Estimates, from a fitted model

# ML-estimated T_m [K]; ML-estimated volume per atom [Å³]
Y2Sc17 is 1650 25.6
P6/mmm SrCo2Zr9 is 1346 22.1
Cr2Fe2HPbF15 is 837 12.86
LaRh is 1487 23.2
K3LaCl6 is 939 32.2